Rough figures, taken from calculations and perturbed at random

Formula & Space group & System & Method & Remark & Result \\
\hline
monoclinic ZrO2 & - & complex of Ca on the Zr sublattice and Cl substituting for O at nearest-neighbour separation & approximate HSE06 & the host may rearrange around Ca_Zr–Cl_O(+1) & transition level below conduction band (+1/-1) 3.94 eV \\
β-Ga2O3 & - & F_O-Zn_Ga pair & approximate HSE06 & - & pair binding energy (F_O(+1) + Zn_Ga(-1) → F_O–Zn_Ga(0)) 1.02 eV \\
4H-SiC & - & F on C's site & approximate HSE06 & - & E(+1/0) − E_VBM 3.03 eV \\
rutile TiO2 & P42/mnm & Al_Ti substitution next to Ga on the Ti site & approximate HSE06 & sensitive to the host's soft mode & pair binding energy for a Fermi level at the host's own trapped electron's level 0.01 eV \\
Sc2O3 & Ia-3 & Pd interstitial carrying total charge +2, bixbyite, unpaired electrons: 2 & approximate HSE06 & If the spin changes on the way, to 0 unpaired electrons, the barrier in r2SCAN could be as low as 1.37 eV; If the spin changes on the way, to 0 unpaired electrons, the barrier in HSE06 could be as low as 1.28 eV & migration barrier (in all three dimensions) 2.08 eV \\
wurtzite AlN & P63mc & V_N vacancy beside silicon on the aluminum site & approximate HSE06 & Si_Al–v_N(-4) may not be converged & distance of the -3/-4 level below the conduction band 0.39 eV \\
crystalline InGaZnO4, with Ga and Zn ordered in rows & - & first-neighbour pair formed by a single Li atom replacing Zn and an extra F atom between lattice sites & approximate HSE06 & Li_Zn–F_i(+2) can rearrange into a lower defect; Li_Zn–F_i can rearrange into a lower defect; F_i(+1) can rearrange into a lower defect; F_i can rearrange into a lower defect & binding energy (positive if they attract) (Li_Zn(+1) + F_i(+1) → Li_Zn–F_i(+2)) 0.49 eV \\
monoclinic HfO2 & P21/c & Sc at a site normally held by Hf and the Li interstitial side by side & approximate HSE06 & - & transition level above valence band (+1/0) 0.14 eV \\
quartz (SiO2) & P3221 & nearest-neighbour configuration of one Mg atom in place of a host Si atom and Al occupying one Si site & approximate HSE06 & the host may rearrange around Al_Si–Mg_Si(+1); the host may rearrange around Mg_Si(+1); a lower state of Mg_Si(+1) may be missing & fixed-charge binding energy for Al_Si(0) + Mg_Si(+1) → Al_Si–Mg_Si(+1) 1.75 eV \\
wurtzite GaN & - & nearest-neighbor pair of substitutional Ge on the Ga sublattice and As substituting for N & approximate HSE06 & - & binding energy (positive if they attract) (between neutral defects) -0.04 eV \\
HfZrO4 & Pc & first-neighbour pair formed by the V_O defect and a vacant O site, an ordered alloy & approximate HSE06 & - & fixed-charge binding energy for v_O(-1) + v_O(-1) → v_O–v_O(-2) 0.33 eV \\
θ-Al2O3 & - & Si_Al-V_O pair & approximate HSE06 & - & binding energy of the pair in charge state -1 1.47 eV \\
bixbyite Y2O3 & - & single Y vacancy in the first coordination shell of one N atom in place of a host O atom & approximate HSE06 & - & binding energy for N_O(+4) + v_Y(0) → N_O–v_Y(+4) 4.81 eV \\
β-Si3N4 & - & Si_N substitutional defect as a nearest neighbour of one Hf atom in place of a host Si atom & approximate HSE06 & some electrons of Hf_Si–Si_N(-3) may be the host's own; some electrons of Hf_Si(-2) may be the host's own & binding energy of the complex formed via Hf_Si(-2) + Si_N(-1) → Hf_Si–Si_N(-3) -0.1 eV \\
zircon-type HfSiO4 & - & nearest-neighbor pair of silicon on the hafnium site and lanthanum on the hafnium site & approximate HSE06 & the host may rearrange around Si_Hf(+2) & defect-pair binding energy for La_Hf(0) + Si_Hf(+2) → La_Hf–Si_Hf(+2) 0.72 eV \\
C & Fd-3m & migration of interstitial Li, diamond-cubic, charge +1 & approximate r2SCAN & - & rate-limiting migration barrier (in all three dimensions) 1.45 eV \\
silicon & - & Sb_Si substitution beside substitutional phosphorus on the silicon sublattice & approximate HSE06 & - & reaction energy gain for P_Si(+1) + Sb_Si(+1) → P_Si–Sb_Si(+2) 0.06 eV \\
GeO2 & - & P_int in the -1 charge state, α-quartz & approximate HSE06 & In r2SCAN a form with the displaced host atom further from the guest, or the host further rearranged, lies up to 0.3 eV below the lowest compact form & migration barrier (in all three dimensions) 1.87 eV \\
A-type La2O3 & - & N_O substitution next to Zr on the La site & approximate HSE06 & a level of Zr_La(0) may be missing & binding energy for all-neutral constituents 3.44 eV \\
zinc-blende GaSb & - & Si on Sb's site next to a vacancy of Ga & approximate HSE06 & Si_Sb–v_Ga can rearrange into a lower defect & binding energy for E_F pinned at the valence band's top -0.08 eV \\
zinc-blende SiGe & - & C_Si substitutional defect next to the Ge monovacancy, an ordered alloy & approximate HSE06 & C_Si–v_Ge(-1) can rearrange into a lower defect; C_Si(0) can rearrange into a lower defect; v_Ge(-1) can rearrange into a lower defect & binding energy of the complex formed via C_Si(0) + v_Ge(-1) → C_Si–v_Ge(-1) 0.32 eV \\
MoS2 & - & Si_int^+2, bulk 2H & approximate HSE06 & - & migration barrier (within the (0 0 1) plane) 0.74 eV \\
bulk hexagonal BN & - & Si on B's site next to a vacancy of N & approximate HSE06 & - & binding energy (positive if they attract) (Si_B(-1) + v_N(-1) → Si_B–v_N(-2)) 3.25 eV \\
sinoite (Si2N2O) & - & Si monovacancy directly beside a vacancy left by a missing O atom & approximate HSE06 & v_Si can rearrange into a lower defect & neutral-state association energy 3.02 eV \\
tetragonal rutile SnO2 & - & F_O-In_Sn complex & approximate HSE06 & - & complex binding energy with E_F at mid-gap 0.81 eV \\
CdTe & F-43m & interstitial boron diffusion, zinc-blende, charge +1 & approximate r2SCAN & - & kinetic barrier to long-range diffusion (in all three dimensions) 0.45 eV \\
rock-salt MgO & - & vacancy on the O sublattice immediately neighbouring the Ti-on-Mg substitution & approximate HSE06 & Ti_Mg–v_O(+4) may not be converged & +4/+3 level, VBM-referenced 1.41 eV \\
In2O3 & - & C interstitial, q = +4, bixbyite & approximate HSE06 & - & migration barrier (in all three dimensions) 1.87 eV \\
cubic ZnTe & - & missing Te atom beside a N atom occupying a Te site & approximate HSE06 & N_Te–v_Te can rearrange into a lower defect; v_Te can rearrange into a lower defect & binding energy in the neutral charge state 1.46 eV \\